Values estimated by a neural network for known or invented materials.

Compound	Symmetry	Method	Ideal solar cell efficiency for a 0.5 μm thick absorber with direct absorption only [%]
La2 O2 Pb1 S3	No. 62	ML-r2SCAN shifted to the HSE06 gap	22.6
Al1 Rb3 Sb2	No. 72	ML-r2SCAN+rVV10 shifted to the HSE06 gap	25.2
Ba1 Bi2 O7 Zn3	No. 186	ML-r2SCAN shifted to the HSE06 gap	0.3
Ca3 Hf8 Mg5 O24	No. 1	ML-r2SCAN shifted to the HSE06 gap	0.0
CsCu2IBrCl	P21/m	ML-r2SCAN+rVV10 shifted to the HSE06 gap	0.8
La1 Mg1 S4 Sc1	No. 74	ML-r2SCAN shifted to the HSE06 gap	3.6
Cd1 Cl2 H8 N2 Si10	No. 65	ML-r2SCAN+rVV10 shifted to the HSE06 gap	12.8
Ag2 Bi2 O2 S1 Se1	No. 99	ML-r2SCAN shifted to the HSE06 gap + SOC	22.5
Li4Hf3MgSc2N8	Cmmm	ML-r2SCAN shifted to the HSE06 gap	9.2
Cl3 Cs2 Li1	No. 15	ML-r2SCAN+rVV10 shifted to the HSE06 gap	0.0
Ac5 Cl3 O10 Se2	No. 12	ML-r2SCAN shifted to the HSE06 gap	0.0
Ce1 Cs2 Na2 S4	No. 20	ML-r2SCAN shifted to the HSE06 gap	9.9
Fr2KAsBr6	Fm-3m	ML-r2SCAN+rVV10 shifted to the HSE06 gap	0.5
HoSbTe3	P21/m	ML-r2SCAN+rVV10 shifted to the HSE06 gap	22.1
Cs2 Hf1 O12 Te3	No. 166	ML-r2SCAN shifted to the HSE06 gap	0.1
Fr1 Li1 O1	No. 129	ML-r2SCAN shifted to the HSE06 gap	0.7